ML estimates for real and hypothetical materials (not first-principles results)

Crystal & Theory & Remark & ΔE$_{form}$ [eV per atom] \\
\hline
amorphous Ni$_{54}$Mg$_{35}$Zr$_{11}$ (at.%) & ML-r2SCAN & a learned potential made the glass & -0.15 \\
amorphous P43La43Fe14 oxide & ML-r2SCAN+rVV10 & a learned potential made the glass & -3.12 \\
amorphous HfO$_{2}$–La$_{2}$O$_{3}$–TiO$_{2}$ (67.5 mol% HfO$_{2}$, 25 mol% La$_{2}$O$_{3}$, 7.5 mol% TiO$_{2}$) & ML-r2SCAN+rVV10 & a learned potential made the glass & -3.75 \\
amorphous WO$_{3}$–Al$_{2}$O$_{3}$–TeO$_{2}$–Y$_{2}$O$_{3}$ (72.7 mol% WO$_{3}$, 11.4 mol% Al$_{2}$O$_{3}$, 13.6 mol% TeO$_{2}$, 2.3 mol% Y$_{2}$O$_{3}$) & ML-r2SCAN+rVV10 & a learned potential made the glass & -2.33 \\
amorphous Nb$_{0.62}$Ti$_{0.33}$Sc$_{0.05}$ON$_{0.85}$ & ML-r2SCAN+rVV10 & a learned potential made the glass & -2.21 \\
amorphous Mg43Y39Ti18 oxide & ML-r2SCAN+rVV10 & a learned potential made the glass & -3.39 \\
amorphous Pb$_{12}$Si$_{16}$Te$_{60}$Se$_{12}$ (at.%) & ML-r2SCAN+rVV10 & a learned potential made the glass & -0.08 \\
amorphous Fe78B4Si18 & ML-r2SCAN & a learned potential made the glass & -0.04 \\
amorphous Sn$_{9}$Sb$_{32}$Se$_{59}$ (at.%) & ML-r2SCAN+rVV10 & a learned potential made the glass & -0.22 \\
amorphous Zr$_{48}$Si$_{52}$ (at.%, density 2.223 g/cm³) & ML-r2SCAN+rVV10 & a learned potential made the glass & -0.49 \\
amorphous Hf$_{35}$Pd$_{29}$N$_{23}$H$_{13}$ (at.%, density 2.519 g/cm³) & ML-r2SCAN+rVV10 & a learned potential made the glass & -1.00 \\
amorphous Zr$_{0.66}$Hf$_{0.34}$O$_{0.74}$N$_{0.84}$ & ML-r2SCAN+rVV10 & a learned potential made the glass & -2.59 \\
amorphous Si$_{0.72}$Al$_{0.23}$Ca$_{0.05}$O$_{1.29}$N$_{0.36}$ & ML-r2SCAN+rVV10 & a learned potential made the glass & -2.56 \\
amorphous Al$_{2}$O$_{3}$–SiO$_{2}$–P$_{2}$O$_{5}$ (47 mol% Al$_{2}$O$_{3}$, 50.7 mol% SiO$_{2}$, 2.2 mol% P$_{2}$O$_{5}$) & ML-r2SCAN+rVV10 & a learned potential made the glass & -3.07 \\
amorphous As42S42Se16 & ML-r2SCAN+rVV10 & a learned potential made the glass & -0.04 \\
amorphous HfO$_{2}$–Ta$_{2}$O$_{5}$–ZrO$_{2}$ (66.7 mol% HfO$_{2}$, 19 mol% Ta$_{2}$O$_{5}$, 14.3 mol% ZrO$_{2}$) & ML-r2SCAN+rVV10 & a learned potential made the glass & -3.49 \\
amorphous Ga$_{12}$Sb$_{23}$Te$_{56}$Se$_{9}$ (at.%) & ML-r2SCAN+rVV10 & a learned potential made the glass & -0.11 \\
amorphous Si$_{16}$B$_{76}$P$_{8}$ (at.%) & ML-r2SCAN & a learned potential made the glass & 0.08 \\
amorphous La62Al38 oxide & ML-r2SCAN+rVV10 & a learned potential made the glass & -3.56 \\
amorphous Hf77O23 oxynitride with 50% N & ML-r2SCAN+rVV10 & a learned potential made the glass & -2.82 \\
amorphous P$_{8}$Te$_{92}$ (at.%) & ML-r2SCAN+rVV10 & a learned potential made the glass & 0.16 \\
amorphous Hf73Lu21As6 oxide & ML-r2SCAN+rVV10 & a learned potential made the glass & -3.63 \\
amorphous HfO$_{2}$–La$_{2}$O$_{3}$–Al$_{2}$O$_{3}$ (66.7 mol% HfO$_{2}$, 22 mol% La$_{2}$O$_{3}$, 11.3 mol% Al$_{2}$O$_{3}$) & ML-r2SCAN+rVV10 & a learned potential made the glass & -3.69 \\
amorphous Hf$_{87}$Ge$_{4}$Se$_{9}$ (at.%) & ML-r2SCAN+rVV10 & a learned potential made the glass & -0.18 \\
amorphous In$_{12}$Sb$_{29}$Te$_{59}$ (at.%) & ML-r2SCAN+rVV10 & a learned potential made the glass & -0.08 \\
amorphous Sn57Zn43 oxide & ML-r2SCAN+rVV10 & a learned potential made the glass & -1.69 \\
amorphous Mo$_{9}$Si$_{62}$O$_{29}$ (at.%, density 2.382 g/cm³) & ML-r2SCAN+rVV10 & a learned potential made the glass & -0.85 \\
amorphous Te$_{0.87}$Zn$_{0.13}$O$_{0.75}$N$_{0.75}$ & ML-r2SCAN+rVV10 & a learned potential made the glass & -0.56 \\
amorphous Nb85N15 at 1.923 g/cm³ & ML-r2SCAN+rVV10 & a learned potential made the glass & -0.17 \\
amorphous Al$_{12}$Te$_{20}$S$_{68}$ (at.%) & ML-r2SCAN+rVV10 & a learned potential made the glass & -0.20 \\
amorphous Co$_{62}$Fe$_{29}$B$_{9}$ (at.%) & ML-r2SCAN & a learned potential made the glass & 0.06 \\
amorphous B$_{2}$O$_{3}$–SiO$_{2}$–Al$_{2}$O$_{3}$–P$_{2}$O$_{5}$ (29.9 mol% B$_{2}$O$_{3}$, 50.7 mol% SiO$_{2}$, 12.7 mol% Al$_{2}$O$_{3}$, 6.7 mol% P$_{2}$O$_{5}$) & ML-r2SCAN+rVV10 & a learned potential made the glass & -2.76 \\